The following values are all machine-learning estimates of the named functional's results, rather than calculations or measurements. Some random noise has been added.

The solute segregation energy (energy with the dopant at its preferred interface site less that with it in the semiconductor) obtained with ML-estimated r2SCAN for Mg on Si(111) with an interstitial Cu atom at the interface (remark: an idealized interface) is -1.5 eV.
The ML-estimated HSE06 result for the binding energy of the nearest-neighbour pair of C occupying one Ge site and Mg at a site normally held by Si in SiGe, ordered as zinc blende (the real alloy is random) (remark: all defects neutral) is 1.0 eV.
ML-estimated r2SCAN | W(110) on Hf-ended orthorhombic perovskite-type SrHfO3(101) with B at 0.56 monolayer coverage where the two meet (remark: not checked against measurements) | work of separation after relaxation | 1.5 J/m²
Evaluating the complex binding energy (sum of the two neutral formation energies minus that of the neutral pair) for the nearest-neighbour pair of Si occupying one O site and Mg occupying one Be site in BeO with ML-estimated HSE06 gives -0.3 eV.
Checked the ML-estimated r2SCAN interface segregation energy (lowest-energy interface site minus semiconductor bulk site) for substitutional Ge on the Si site at the junction of Sb and Si(110) (remark: an idealized interface) and got 0.1 eV.
The entry for a single H interstitial placed at the Tm-on-SiGe(110) interface (remark: an idealized interface) records the ML-estimated r2SCAN interfacial segregation energy (energy at the preferred interface site, taking the semiconductor interior as zero) as about -2.0 eV.
In the case of the first-neighbour pair formed by Se substituting for Si and Cu occupying one Ge site in SiGe, the binding energy (neutral pair relative to its separate neutral parts, positive if bound) from ML-estimated HSE06 is 2.3 eV.
With the ML-estimated HSE06 functional, the incremental interstitial binding energy for the defect in Si (Fd-3m) made by adding one Al atom in an interstitial position to the In2V complex (remark: all defects neutral) works out to about 3.5 eV.
Checked the ML-estimated r2SCAN minimum segregation energy (interface minus semiconductor interior, at the most favourable site) for S at an interstitial site at the buried interface of TiB2 (AlB2 type)-covered Ge(001) (remark: an idealized interface) and got -2.9 eV.
Note that the ML-estimated HSE06 sequential binding energy (energy with which the preformed neutral cluster holds one further neutral interstitial) for a single InV defect in silicon with an extra Pd atom between lattice sites attached is 3.0 eV.
Density functional theory with ML-estimated HSE06 puts the neutral-state binding energy for a pair of adjacent defects in rhombohedral LaAlO3 comprising one S atom in place of a host O atom and Be at a site normally held by La at about 1.8 eV.
The short answer is that the ML-estimated r2SCAN interface segregation energy for the B_Si substitutional defect at the plane of contact between Fe3Si and Si(111) (remark: an idealized interface) is -0.4 eV.
What does ML-estimated HSE06 give for the pair binding energy of the Si_Ge substitutional defect adjacent to Cu occupying one Ge site in Ge (remark: all defects neutral)? -0.1 eV.
Next is Ti at an interstitial site at the junction of Ta (bcc) and Si(001) (remark: an idealized interface), where ML-estimated r2SCAN puts the dopant segregation energy at -3.1 eV.
